Machine-learning estimates, not calculations

ML-HSE06 predicts that substitutional aluminum on the zinc sublattice paired with a potassium interstitial in sphalerite (ZnS) (remark: shallow levels aren't counted) has a (+2/0) level measured from the valence band maximum of 2.68 eV.
ML-HSE06 predicts that one Y atom in place of a host Ga atom as a nearest neighbour of I substituting for O in β-Ga2O3 (C2/m) (remark: shallow levels aren't counted) has a (+3/+2) level measured from the valence band maximum of 0.61 eV.